Sr2PdMg2Ag [Ibam] was studied in ML-DFT (r2SCAN), where its mean atomic volume equals 28.1 Å³ per atom.